Surrogate-model predictions

Compound  Method  Remark  Interfacial work of separation [J m⁻²]
Pm-3m AuZn(100) on R-3c AlF3(01-12)  ML-predicted r²SCAN+rVV10  this method failed a lab check: work of separation  0.5
hexagonal LiPd(10-11)/monoclinic MoO2(010) stack  ML-predicted r²SCAN+rVV10  -  1.8
β-Mn-type Mo3Al2C(110)/orthorhombic Sr3GeO(100) stack  ML-predicted r²SCAN+rVV10  this method failed a lab check: work of separation  1.9
TiSi2(001) (Cmcm)/cubic TaN(100) stack  ML-predicted r²SCAN+rVV10  -  2.3
Pm-3n Nb3Au(100) on P42/nmc HfO2(100)  ML-predicted r²SCAN+rVV10  this method failed a lab check: work of separation  2.7
interface between Cd(0001) and Mo-ended MoB2(0001) (rhombohedral MoB2 structure)  ML-predicted r²SCAN+rVV10  this method has passed no lab check, and failed one on pairs that react  2.9
cubic CoSi(100)/WC-type ZrTe(10-10) stack  ML-predicted r²SCAN+rVV10  -  1.1
trigonal MgBr2(0001)/orthorhombic La3TaO7(110) stack  ML-predicted r²SCAN+rVV10  -  0.3